# Estimates from a network trained on simulations for materials that may not exist (not calculations)

ML-DFT (r2SCAN) run on Zr4Pt3Bi (space group R-3m) finished: bulk modulus B = 127 GPa
ML-DFT (r2SCAN) run on rhombohedral CaBa2C2O6 (space group R-3m) finished: bulk modulus B = 69 GPa
ML-DFT (r2SCAN) run on rhombohedral rubidium chlorate (space group R3m) finished: bulk modulus B = 19 GPa
ML-DFT (r2SCAN) run on tetragonal Sn2Al3Mn6Sc6Li3 (space group I4mm) finished: bulk modulus B = 63 GPa
ML-r²SCAN+rVV10 run on Ba3HgS4 (space group Cmm2) finished: bulk modulus B = 41 GPa
ML-r²SCAN+U run on orthorhombic SrCaO4B (space group Pnma) finished: bulk modulus B = 78 GPa
ML-DFT (r2SCAN) run on orthorhombic Ti3Ta3B4 (space group Amm2) finished: bulk modulus B = 228 GPa
ML-DFT (r2SCAN) run on orthorhombic Sr2GeSe3F2 (space group Pnma) finished: bulk modulus B = 46 GPa
ML-DFT (r2SCAN) run on monoclinic yttrium oxide hydroxide (space group P21/m) finished: bulk modulus B = 111 GPa
ML-DFT (r2SCAN) run on tetragonal Pt2Pd3Mg (space group P4/mmm) finished: bulk modulus B = 180 GPa
ML-DFT (r2SCAN) run on monoclinic Al3Pt (space group C2/m) finished: bulk modulus B = 129 GPa
ML-DFT (r2SCAN) run on BaLa2ZrCo (space group P4/mmm) finished: bulk modulus B = 37 GPa
ML-DFT (r2SCAN) run on cubic RuPtMn2 (space group F-43m) finished: bulk modulus B = 177 GPa
ML-r²SCAN+rVV10 run on rhombohedral CaMnTe2 (space group R-3m) finished: bulk modulus B = 48 GPa
ML-r²SCAN+U run on monoclinic LaSbP2O8 (space group C2) finished: bulk modulus B = 54 GPa
ML-DFT (r2SCAN) run on orthorhombic InZn2N (space group Pmm2) finished: bulk modulus B = 76 GPa
ML-DFT (r2SCAN) run on HfCoPdIn (space group F-43m) finished: bulk modulus B = 152 GPa
ML-DFT (r2SCAN) run on orthorhombic AlGaPd6 (space group Cmmm) finished: bulk modulus B = 171 GPa
ML-DFT (r2SCAN) run on tetragonal Zn5Y4Ba (space group P4/mmm) finished: bulk modulus B = 52 GPa
ML-DFT (r2SCAN) run on orthorhombic Mo3Ru4Ge (space group Pmmm) finished: bulk modulus B = 278 GPa
ML-DFT (r2SCAN) run on tetragonal CrTa2B2 (space group P4/mbm) finished: bulk modulus B = 296 GPa
ML-r²SCAN+rVV10 run on cubic Sr3Ba9Sb8 (space group Ia-3) finished: bulk modulus B = 24 GPa
ML-r²SCAN+rVV10 run on cubic cesium chlorostannate (space group Fm-3m) finished: bulk modulus B = 15 GPa
ML-DFT (r2SCAN) run on tetragonal Sn5Ti9Mg4HfSr (space group P4/mmm) finished: bulk modulus B = 70 GPa